Approximate values from a learned model for materials that may not exist.

With ML-r2SCAN meta-GGA, we obtain for F48Na15Rh8Tl (P3, No. 143) a mean atomic volume of 12.9 A^3/atom.
With ML-r2SCAN meta-GGA, we obtain for Ca9La2O22Sb4 (Fm-3m, No. 225) a cohesive energy (E_coh) of 5.47 eV per atom.